crystal & space group & system & functional & remark & result \\
\hline
Al$_8$V$_3$SbO$_{22}$ & P$\bar{1}$, no. 2 & - & ML-r²SCAN & - & G-modulus 91 GPa \\
ZrSnGe & P$\bar{1}$, no. 2 & - & ML-r2SCAN, quasi-harmonic to first order & - & r2SCAN-calculated average linear thermal expansivity at T = 300 K 11.4 ×10⁻⁶ K⁻¹ \\
Be$_4$SnAs$_{11}$ & C2/m, no. 12 & - & ML-HSE06 & - & predicted energy gap 0.00 eV \\
Zr$_2$VCu$_3$ & R$\bar{3}$m, no. 166 & - & ML-r²SCAN & - & ρ(300 K) 63 μΩ cm \\
Fr2NaTlF6 & Fm-3m & - & ML-r2SCAN+rVV10 & - & electron effective mass 0.70 m₀ \\
AgCdAlTe$_3$ & Cm, no. 8 & substitutional Mg on the Al site & ML-r2SCAN+rVV10 with HSE06 band edges & further charges may be stable & acceptor ionization energy (0/-) 0.06 eV \\
Zn$_{29.5}$In$_{10}$Mg$_{8.1}$O$_{52.5}$ glass & - & - & ML-r2SCAN+rVV10 & a learned potential made the glass & energy of formation from the elements -1.78 eV atom⁻¹ \\
La & P6$_3$/mmc, no. 194 & isolated Sr impurity & ML-r²SCAN & - & E$_{sol}$ relative to the pure solute element 0.42 eV \\
GaN with an a-Hf$_2$Nb$_2$O$_9$ overlayer & - & - & ML-r2SCAN with hybrid band edges & a learned potential made the glass; this method failed a lab check & conduction band lineup (insulator measured from the semiconductor) 1.07 eV \\
CaPtAs2O7 & Imma & - & ML-r²SCAN & - & m$_h$* 0.73 m₀ \\
Rb$_4$PbSb$_2$Se$_8$ & Ibam, no. 72 & - & ML-r2SCAN+rVV10 & - & electron effective mass 1.19 m₀ \\
Pt$_3$Te$_4$/Ga$_2$AsSb(001) Schottky junction & - & - & ML-r²SCAN & - & interfacial energy 0.39 J m-2 \\
Ba2Zr2Zn3Cu7Si5Ir & P3m1 & - & ML-r²SCAN & - & Drude plasma frequency 3.16 eV \\
CuGaSe$_2$(110) covered by ScSb(100) & - & - & ML-r2SCAN+rVV10 with HSE06 band edges & this method failed a lab check & electron Schottky barrier 0.50 eV \\
Mg$_{35.8}$La$_{11.3}$O$_{52.8}$ glass & - & - & an ML model of a learned potential & - & ρ 4.10 g/cm³ \\
YNbTeO$_6$ & P$\bar{4}$, no. 81 & - & ML-r2SCAN+U & - & m$_h$* 3.6 m₀ \\
Li$_4$ScAlF$_{10}$ & P4/mbm, no. 127 & - & ML-r²SCAN & - & predicted energy gap 7.22 eV \\
I41/amd TiO2(101) on Ia-3 La2O3(110) & - & - & ML-r2SCAN+rVV10 with HSE06 band edges & - & valence band lineup (film measured from the substrate) -0.69 eV \\
HgCdTe$_2$(001) [zincblende (100)] covered by Ta$_2$B(001) & - & - & ML-r2SCAN+rVV10 with HSE06 band edges & this method failed a lab check & electron Schottky barrier -0.40 eV \\
Ba$_3$Fe$_3$N$_5$ & Cmc2$_1$, no. 36 & (111) slab, from the bulk band edges & ML-r²SCAN & - & valence band maximum below the vacuum level 2.23 eV \\
monolayer PtTe2 on Zn(10-10) & - & - & ML-r2SCAN+rVV10 with HSE06 band edges & this method failed a lab check & electron Schottky barrier 0.70 eV \\
Ba2CaP2 & Ibam & Gd on P's site, in the growth that favours it most & ML-r2SCAN with HSE06 band edges & further charges may be stable & formation energy with the Fermi level at midgap 2.26 eV \\
Ga$_2$GeS & I$\bar{4}$2d, no. 122 & neutral missing S atom, S-rich & ML-r2SCAN+rVV10 & - & defect formation enthalpy ΔH$_f$ 3.56 eV \\
(SH$_8$Sr$_5$)(S$_4$Sr$_5$) & P2$_1$, no. 4 & - & ML-r²SCAN & without LO-TO splitting & maximum zone-center phonon frequency (no LO-TO splitting) 931 cm⁻¹ \\
Cmcm ScGe2(010) on Fm-3m LiBr(100) & - & - & ML-r2SCAN+rVV10 with HSE06 band edges & this method failed a lab check & electron Schottky barrier 1.86 eV \\
In2HfS3 & P21/m & neutral S vacancy, S-rich & ML-r²SCAN & - & defect formation enthalpy ΔH$_f$ 2.72 eV \\
amorphous Si57Zr43 oxide & - & - & ML-r²SCAN & a learned potential made the glass & static dielectric constant 9.1 \\
RaCa3TiPN3 & I4/mcm & - & ML-r2SCAN+rVV10 & without LO-TO splitting & maximum zone-center phonon frequency (no LO-TO splitting) 699 cm⁻¹ \\
ScNiSi/3C-SiC(001) Schottky junction & - & - & ML-r²SCAN & - & interfacial energy 1.94 J m-2 \\
BaMg(GeO3)2 & R-3c & O vacancy & ML-r2SCAN with HSE06 band edges & further charges may be stable & acceptor ionization energy (0/-) 4.91 eV \\
Fm-3m Mg2Si(110) on Immm Na2SnO2(001), fit 3 & - & - & ML-r2SCAN+rVV10 with HSE06 band edges & - & valence band lineup (film measured from the substrate) 1.32 eV \\
Zn2CoGa8 & P4/mmm & - & ML-r2SCAN, from the Fermi surface & - & average plasma frequency 6.73 eV \\